a-Al0.8Tm0.2O1.5–GaN interface; ML-r2SCAN with hybrid band edges (remark: a learned potential made the glass; this method failed a lab check; 4f levels left out); conduction band offset (CBO, Al0.8Tm0.2O1.5 relative to GaN): 2.33 eV
a-Sn0.6Ta0.4O1.6–4H-SiC interface; ML-r2SCAN with hybrid band edges (remark: a learned potential made the glass; this method failed a lab check); conduction band offset (CBO, Sn0.6Ta0.4O1.6 relative to 4H-SiC): -0.53 eV